Surrogate-model predictions

At the ML-estimated HSE06 level, the Ge_C-Mg_Si pair in 4H-SiC shows a pair binding energy (Ge_C(0) + Mg_Si(-2) → Ge_C–Mg_Si(-2)) of -0.27 eV.
According to ML-predicted HSE06, the first-neighbour pair formed by Cu at a site normally held by Hf and As occupying one Hf site in monoclinic HfO2 has a binding energy (positive if they attract) (As_Hf(-3) + Cu_Hf(-3) → As_Hf–Cu_Hf(-6)) of -1.08 eV.
According to estimated HSE06, Cu on Hf's site next to Ta on Si's site in HfSiO4 (space group I41/amd) (remark: shallow levels aren't counted) has a transition level above valence band (0/-1) of 1.75 eV.
According to ML-estimated HSE06, Ti on the Zr site beside a Te_O substitution in baddeleyite (ZrO2) has a pair binding energy at total charge +6 of 1.18 eV.
At the estimated HSE06 level, one Zn atom in place of a host In atom paired with one Y atom in place of a host In atom at nearest-neighbour distance in bixbyite In2O3 shows an equilibrium binding energy at mid-gap of 0.08 eV.
At the ML-HSE06 level, the Ga vacancy adjacent to a vacancy left by a missing Ga atom in wurtzite GaN (remark: shallow levels aren't counted) shows a +1/0 charge-state transition energy above the VBM of 0.5 eV.
According to surrogate r2SCAN, arsenic migration by the interstitial mechanism in SiO2 (space group P3221) (α-quartz, charge +3) has a migration energy of 0.57 eV.
According to estimated HSE06, a Cl atom occupying an O site paired with Mo on the Ga site in β-Ga2O3 has a binding energy (positive if they attract) (Cl_O(+1) + Mo_Ga(+3) → Cl_O–Mo_Ga(+4)) of -1.36 eV.
According to surrogate HSE06, Al on O's site next to C on Al's site in alpha-Al2O3 (remark: shallow levels aren't counted) has a ε(+4/+2) above the valence band maximum of 3.03 eV.
According to surrogate HSE06, Re on the Si site paired with a Si vacancy with charge +1 in silicon has a long-range migration barrier of 2.26 eV.
According to ML-predicted HSE06, Sn in interstitial configuration in charge state +4 in Y3Al5O12 (garnet) has a kinetic barrier to long-range diffusion of 1.67 eV.
According to ML-estimated HSE06, the Te_N-N_i pair in wurtzite AlN (remark: shallow levels aren't counted) has a +2/+1 level below the conduction band minimum of 3.81 eV.